{"compound": "Hf2Nb4C3As3", "space_group": "C2/c", "method": "ML-r²SCAN", "estimated E_gap [eV]": 0.00}